Estimated by a model fitted to DFT

surrogate r2SCAN+rVV10 predicts that the Au(110)/RuO2(101) interface has an ideal work of separation of 1.13 J/m2. surrogate r2SCAN+rVV10 predicts that the TaB(010)/ZnGa2O4(110) interface (remark: this method failed a lab check: work of separation) has an ideal work of separation of 2.89 J/m2. surrogate r2SCAN+rVV10 predicts that C2/m NbAs2(10-1) on I4/mmm In(001) has an ideal work of separation of 1.37 J/m2. surrogate r2SCAN+rVV10 gives the Mo3Ga(111)/InN(0001)A interface (remark: this method failed a lab check: work of separation) an ideal work of separation of 4.12 J/m2. surrogate r2SCAN+rVV10 gives Pm-3m RuAl(100) on Fd-3m TiW(100) [bcc (100)] an ideal work of separation of 5.9 J/m2. surrogate r2SCAN+rVV10 predicts that the Os(0001)/RuAl2(001) interface (remark: this method failed a lab check: work of separation) has an ideal work of separation of 4.92 J/m2. surrogate r2SCAN+rVV10 gives the CaMg2As2(0001)/BiCuS2(001) interface an ideal work of separation of 0.8 J/m2. surrogate r2SCAN+rVV10 predicts that the Ta2C(0001)/Co2FeAl(110) interface has an ideal work of separation of 5.02 J/m2. surrogate r2SCAN+rVV10 gives the V2AlC(0001)/Ta2Ni(110) interface an ideal work of separation of 5.74 J/m2. surrogate r2SCAN+rVV10 predicts that I4/mmm TaNi2(112) on I-42d AgAlTe2(110) (remark: this method failed a lab check: work of separation) has an ideal work of separation of 2.3 J/m2. surrogate r2SCAN+rVV10 gives a film of Ag(001) on PtSi(011) (remark: this method has passed no lab check, and failed one on pairs that react) an ideal work of separation of 2.17 J/m2. surrogate r2SCAN+rVV10 gives the Ca3SiO(001)/CuGaS2(110) interface an ideal work of separation of 1.33 J/m2. surrogate r2SCAN+rVV10 predicts that the Ir(100)/ZnO(11-20) interface (remark: this method failed a lab check: work of separation) has an ideal work of separation of 2.14 J/m2. surrogate r2SCAN+rVV10 gives the Na(111)/SiC(111)A [F-43m] interface (remark: this method failed a lab check: work of separation) an ideal work of separation of 1.48 J/m2. surrogate r2SCAN+rVV10 gives the TaIr3(111)/TaSi2(0001) interface an ideal work of separation of 5.36 J/m2. surrogate r2SCAN+rVV10 predicts that P21/c Co2Al9(011) on Pmc21 AlGaN2(010) [wurtzite (10-10)] (remark: this method failed a lab check: work of separation) has an ideal work of separation of 2.43 J/m2. surrogate r2SCAN+rVV10 gives a film of Al3Sc(111) on AlPO4(10−12) (remark: this method failed a lab check: a work of adhesion's change between two substrates) an ideal work of separation of 0.79 J/m2. surrogate r2SCAN+rVV10 gives R3m Sb2TeSe2(0001) on R-3m RbHoSe2(11-20) an ideal work of separation of 0.3 J/m2. surrogate r2SCAN+rVV10 predicts that P42/mnm MnO2(100) on I-43m Ca4Al6O13(100) has an ideal work of separation of 1.1 J/m2. surrogate r2SCAN+rVV10 gives Pca21 HfO2(110) on I4/mmm Ba2ZrS4(001) an ideal work of separation of 1.45 J/m2. surrogate r2SCAN+rVV10 predicts that P4132 Nb3Al2C(100) on C2/c BiVO4(010) (remark: this method failed a lab check: work of separation) has an ideal work of separation of 2.41 J/m2. surrogate r2SCAN+rVV10 predicts that the BaAgSb(0001)/Ba3P2O8(0001) interface has an ideal work of separation of 0.65 J/m2. surrogate r2SCAN+rVV10 gives the PtAl(100)/Fe3Al2Si4(010) interface an ideal work of separation of 2.67 J/m2. surrogate r2SCAN+rVV10 gives the Ge(100)/SiC2N4(100) interface an ideal work of separation of 1.57 J/m2.